Learned estimates of DFT results for materials that may not exist:

At the ML-r²SCANh level, LaAl$_{3}$C$_{3}$ (No. 160) shows an estimated band-gap energy (incl. SOC) of 0.87 eV.